Approximate values from a learned model for known or invented materials (not first-principles results)

When NbNi3 on AlAs(001) is calculated with ML-r²SCAN with HSE06 band edges (remark: this method failed a lab check), the electron barrier height is 0.94 eV. When VB in contact with SiGe(001) is calculated with ML-r²SCAN with HSE06 band edges (remark: this method failed a lab check), the electron barrier height is 0.68 eV. When YZn$_{12}$ in contact with 4H-SiC(000$\bar{1}$) is calculated with ML-r²SCAN with HSE06 band edges (remark: this method failed a lab check), the electron barrier height is 2.61 eV. When Mo$_5$Si$_3$ in contact with ZnO(000$\bar{1}$) is calculated with ML-r²SCAN with HSE06 band edges (remark: this method failed a lab check), the electron barrier height is -0.08 eV. We ran ML-r²SCAN with HSE06 band edges on Au$_2$Pb in contact with AlN(0001) (remark: this method failed a lab check) and found that its electron barrier height is 2.24 eV. When TiIr in contact with Si(111), with interfacial Te is calculated with ML-r²SCAN with HSE06 band edges (remark: this method failed a lab check), the electron barrier height is 0.27 eV. We ran ML-r²SCAN with HSE06 band edges on NiZn in contact with Si(110) (remark: this method failed a lab check) and found that its electron barrier height is 0.48 eV. When NbIr in contact with ZnO(000$\bar{1}$) is calculated with ML-r²SCAN with HSE06 band edges (remark: this method failed a lab check), the electron barrier height is 0.05 eV. We ran ML-r²SCAN with HSE06 band edges on Au in contact with SiGe(001) (remark: this method failed a lab check) and found that its electron barrier height is 0.81 eV. When PdSn in contact with ZnO(10$\bar{1}$0) is calculated with ML-r²SCAN with HSE06 band edges (remark: this method failed a lab check), the electron barrier height is 0.07 eV. We ran ML-r²SCAN with HSE06 band edges on CrSi in contact with Si(001) (remark: this method failed a lab check) and found that its electron barrier height is 0.59 eV. When Pt$_5$Ga$_3$ in contact with 3C-SiC(001) is calculated with ML-r²SCAN with HSE06 band edges (remark: this method failed a lab check), the electron barrier height is 0.73 eV.